Estimates for ideal, clean interfaces

Within estimated r2SCAN+rVV10, Ta(110) in contact with TaB(111) (remark: this method has passed no lab check, and failed one on pairs that react) is found to have an interfacial work of separation of 5.2 J/m^2.

a LaPt₂(110)/ScPt(110) junction was studied in estimated r2SCAN+rVV10, where its interfacial work of separation equals 2.8 J/m^2.

a Ni₃Ge(111)/PdCu₃(111) junction was studied in estimated r2SCAN+rVV10, where its interfacial work of separation equals 3.9 J/m^2.

Within estimated r2SCAN+rVV10, Cd(0001) in contact with Li₃PO₄(010) (remark: this method failed a lab check: a work of adhesion's change between two substrates) is found to have an interfacial work of separation of 0.4 J/m^2.

La(111) in contact with Pd₂Si(10−11) was studied in estimated r2SCAN+rVV10 (remark: this method has passed no lab check, and failed one on pairs that react), where its interfacial work of separation equals 3 J/m^2.

Within estimated r2SCAN+rVV10, Pt(111) on HfSi(111) (FeB structure) (remark: this method has passed no lab check, and failed one on pairs that react) is found to have an interfacial work of separation of 4.5 J/m^2.

Within estimated r2SCAN+rVV10, I4/m Nb4N5(100) on I4/mcm Hf2Ge(101) is found to have an interfacial work of separation of 3 J/m^2.

Within estimated r2SCAN+rVV10, a CuAu₃(110)/ZrOS(110) junction (remark: this method failed a lab check: work of separation) is found to have an interfacial work of separation of 1.3 J/m^2.